Estimates, from a fitted model

Columns: ML-estimated band gap [eV]; ML-estimated average volume per atom [Å³]
Ti2TlH5O8 [C2/c] | 3.28, 9.93
CsSbSe0.8S1.2O8 | 4.13, 15.91
NiGeTe | 0.44, 18.67
MgBa₂O₃ | 4.97, 17.70
Pr2TeO1.98S0.02 | 2.56, 21.3
In₂Te₂Se | 1.12, 33.5
HfS₃Sb₂ [#107] | 0.77, 24.0
CsScSeS | 2.71, 27.6
SrS₆ [#221] | 2.53, 24.8
GeN | 2.22, 13.80
BN₀.₉₅O₀.₀₅ | 5.72, 8.49
Al₀.₉₄Ga₀.₀₆As₀.₅₆Sb₀.₄₄ | 1.62, 25.3
Sm4Se2.55Mo0.45O4 | 1.77, 18.62
Sr₀.₀₀₀₆Ca₀.₀₂₉₄ScCuS₂ | 1.91, 18.29
V₃FeS₆ | 0.51, 16.16
Eu₃Sc₃Cd₄GeO₁₅ | 3.51, 13.33
Li₀.₉₉As₀.₀₁Si₂N₃ | 6.25, 9.72
Ga3AgTe5 | 1.19, 30.1
LiIn2SbTe2 | 1.05, 32.5
K₁.₉Rb₀.₁SrTa₂O₇ | 3.80, 14.47
Ga3Te2.2Se0.8 | 1.55, 28.3
Ca₂Sr₂B₄O₁₀ | 6.26, 12.21
Fe0.9Ni0.1Br2 | 3.83, 25.8
Al₀.₉Ga₀.₁Sb₀.₇₈As₀.₂₂ | 1.47, 27.5
Ca₂H₃Br | 3.26, 15.45
RbSbWO₆ | 3.33, 15.06
BaTcO₃ | 1.18, 13.27
NaCa4Sb3O12 | 4.46, 12.30
Cr0.95BiRh0.05O3 [C2/c] | 1.45, 11.88
Ag₂FeSnSe₄ | 1.02, 25.8
Ge3P3.85As0.15 [P31c] | 1.35, 21.0
LaPO3 | 5.44, 13.80